According to ML-r2SCAN shifted to the HSE06 gap, orthorhombic PuCuKS<sub>3</sub> [Cmcm] has a photon energy at which the direct absorption coefficient reaches 10 μm⁻¹ of 1.7 eV.

At the ML-r2SCAN shifted to the HSE06 gap level, hexagonal Sn<sub>2</sub>PaAcK<sub>2</sub>O<sub>8</sub> [P6<sub>3</sub>/mmc] shows a photon energy at which the direct absorption coefficient reaches 10 μm⁻¹ of 3.8 eV.

At the ML-r2SCAN shifted to the HSE06 gap level, tetragonal TmPSe<sub>4</sub> [I4<sub>1</sub>/amd] shows a photon energy at which the direct absorption coefficient reaches 10 μm⁻¹ of 3.0 eV.

At the ML-r2SCAN shifted to the HSE06 gap+SOC level, monoclinic MgClBr [C2/m] shows a photon energy at which the direct absorption coefficient reaches 10 μm⁻¹ of 6.7 eV.

At the ML-r2SCAN+rVV10 shifted to the HSE06 gap level, monoclinic InAg<sub>4</sub>PoBi<sub>3</sub>Se<sub>4</sub>S<sub>3</sub> [C2/c] shows a photon energy at which the direct absorption coefficient reaches 10 μm⁻¹ of 1.6 eV.

At the ML-r2SCAN+rVV10 shifted to the HSE06 gap level, monoclinic AlPaRbSN<sub>5</sub>O<sub>4</sub> [Cm] shows a photon energy at which the direct absorption coefficient reaches 10 μm⁻¹ of 4.0 eV.

According to ML-r2SCAN shifted to the HSE06 gap, CuBiTe2 [Pna21] has a photon energy at which the direct absorption coefficient reaches 10 μm⁻¹ of 1.3 eV.

According to ML-r2SCAN shifted to the HSE06 gap, monoclinic EuAgSe<sub>2</sub>O<sub>6</sub> [C2/c] has a photon energy at which the direct absorption coefficient reaches 10 μm⁻¹ of 2.0 eV.